Source of all values: a machine-learned model estimating the named method's output, not calculations or measurements. Some random noise has been added.

For interstitial Cr next to interstitial Fe in diamond-cubic Ge (Fd-3m), ML-estimated HSE06 gives the binding energy (positive if they attract) (between neutral defects) as 1.64 eV.
With exchange and correlation described by ML-estimated HSE06, the pairing energy (positive means attraction) for neutral defects for the complex formed by a substitutional nickel impurity and a substitutional chromium impurity (Ni_Ge–Cr_Ge) in diamond-cubic germanium is 0.9 eV.
For a system consisting of C on Ge's site next to Pt on Si's site in zinc-blende SiGe (F-43m, an ordered alloy), the ML-estimated HSE06 E_b (energy cost of separating the pair) for neutral defects is 0.6 eV.
This section concerns the S3V complex in diamond-cubic Ge (Fd-3m) with a single hydrogen interstitial attached, whose attachment energy (one extra neutral interstitial joining a neutral cluster, positive if bound) in ML-estimated HSE06 is 2.0 eV.
ML-estimated HSE06 predicts the Eb (neutral defects, energy cost of separating the pair) for Co on Ge's site next to Li on Ge's site in zinc-blende SiGe (F-43m, an ordered alloy) to be 0.39 eV.
The ML-estimated HSE06 value of the binding energy of the complex (neutral defects, energy cost of separating the pair) for Co on Si's site next to Cr on Si's site in diamond cubic Si (Fd-3m) is about 1.15 eV.
The ML-estimated HSE06 prediction for the total binding energy (fully separated minus clustered, neutral charge states throughout) of a monovacancy with two In substituted in its first shell in α-germanium is 1.93 eV.
The table lists the ML-estimated HSE06 Eb for neutral defects (energy cost of separating the pair) for Ba substituting for Si neighboring Ru substituting for Si (Ba_Si–Ru_Si) in zinc-blende Si₀.₅Ge₀.₅ (alloy with ordered site occupancy) as about 0.8 eV.
[ML-estimated HSE06] The binding energy Eb (positive = bound) for neutral defects for a Cu–Fe defect pair (Cu_Ge–Fe_Ge) in α-germanium is 0.37 eV.
